Formula; Space group; Case; Theory; Remark; Result
CoZn₂; Cmcm, no. 63; -; ML-r2SCAN; -; modulus of rigidity (G) 58 GPa
YMg₃Au₄; P4/mmm, no. 123; -; ML-r2SCAN; -; plasma frequency ωp 6.66 eV
amorphous Si91Ca9 oxynitride with 75% N; -; -; ML-r2SCAN; a learned potential made the glass; static dielectric constant 8.4
Ta₇B₄C₄; Immm, no. 71; neutral B vacancy, B-rich; ML-r2SCAN; -; formation energy E_f 1.44 eV
non-crystalline Ti₀.₃₈Sc₀.₃₅Si₀.₂₇O₁.₈₂; -; -; an ML model of a learned potential; -; mass density 3.53 g cm⁻³
Sc in Al at 400 K; -; -; ML-r2SCAN; -; segregation free energy at grain boundaries (ΔF_seg) -0.40 eV
non-crystalline Al₀.₉₂La₀.₀₆Ba₀.₀₂O₁.₄₉; -; -; ML-r²SCAN+rVV10; a learned potential made the glass; mass density 3.49 g cm⁻³
Li (110) deposited on Sc₂O₃ (110); -; -; ML-r²SCAN+rVV10; this method failed a lab check; ideal work of separation 1.16 J/m2